Surrogate-model predictions

compound, functional, remark, work of separation [J/m²]
Pb(001) on AlF3(11−20) (rhombohedral trifluoride structure), ML-r2SCAN+rVV10, this method failed a lab check: a work of adhesion's change between two substrates, 0.27
Sr3P4 (100) with a GaAs (100) overlayer, ML-r2SCAN+rVV10, -, 1.83
Cu2GeTe3 (121) with a TiRu (110) overlayer, ML-r2SCAN+rVV10, -, 2.49
Ga2Te5 (100) with an YB4 (100) overlayer, ML-r2SCAN+rVV10, this method failed a lab check: work of separation, 1.67
NaHoS2 (0001) with a MgB2 (0001) overlayer, ML-r2SCAN+rVV10, this method failed a lab check: work of separation, 0.66
Fe (110) with an AlB2-type YSi2 (10-11) overlayer, ML-r2SCAN+rVV10, -, 3.41
Fm-3m SrS(100) on Pnnm OsP2(101), ML-r2SCAN+rVV10, -, 0.77
P63/mmc K3Sb(10-10) on I41/amd TaBO4(100), ML-r2SCAN+rVV10, -, 0.64
InPO4 (011) with a ZrW2 (100) overlayer, ML-r2SCAN+rVV10, this method failed a lab check: work of separation, 2.86
Ga (010)/PbF2 (110) (fluorite structure), ML-r2SCAN+rVV10, this method failed a lab check: a work of adhesion's change between two substrates, 0.55
P21/c Pd7Se2(001) on Fm-3m YN(100), ML-r2SCAN+rVV10, this method failed a lab check: work of separation, 1.83
ZrSi2 (001) with a HoMg (110) overlayer, ML-r2SCAN+rVV10, -, 2.55
Zr (0001) with a NbIr3 (100) overlayer, ML-r2SCAN+rVV10, -, 6.27
Zn(0001) on ZrO2(210) (polar orthorhombic hafnia structure), ML-r2SCAN+rVV10, this method failed a lab check: a work of adhesion's change between two substrates, 0.84
AlB2-type YSi2 (10-11) with a Mg (0001) overlayer, ML-r2SCAN+rVV10, -, 1.39
Tl (10-10) with a VTc (110) overlayer, ML-r2SCAN+rVV10, -, 2.15